Estimates for ideal, clean interfaces

Calculations on Hf(101̄1) (P6₃/mmc) on CuAlS₂(101) (I4̄2d) with ML-estimated r2SCAN+rVV10 (remark: this method failed a lab check: work of separation) yield a work of separation of 2.31 J/m².
With ML-estimated r2SCAN+rVV10, we obtain for Fm-3m SrTe(100) on F-43m BeS(100) a work of separation of 1.1 J/m².